Estimated by a model fitted to DFT

| Compound | Functional | Remark | W_sep [J/m²] |
|---|---|---|---|
| Cmcm ZrGe2(010) on Pnma InSbS3(001) | estimated r2SCAN+rVV10 | this method failed a lab check: work of separation | 1.58 |
| CaZnF4(001)/SmSF(001) interface | estimated r2SCAN+rVV10 | - | 1.15 |
| LiTl(100)/ScAlN2(110) [wurtzite (10-10)] interface | estimated r2SCAN+rVV10 | this method failed a lab check: work of separation | 1.45 |
| P6/mmm HfB2(11-20) on R-3m B6O(01-12) | estimated r2SCAN+rVV10 | this method failed a lab check: work of separation | 4.14 |
| Sc5Ge3(10-10)/OsP2(001) interface | estimated r2SCAN+rVV10 | this method failed a lab check: work of separation | 3.61 |
| Fm-3m Mg2Si(111) on P63mc ZnS(0001)B | estimated r2SCAN+rVV10 | - | 0.73 |
| Pt3Si(11-1)/Ta4AlC3(0001) interface | estimated r2SCAN+rVV10 | - | 5.2 |
| Au(111)/CsF(100) interface | estimated r2SCAN+rVV10 | this method failed a lab check: work of separation | 0.35 |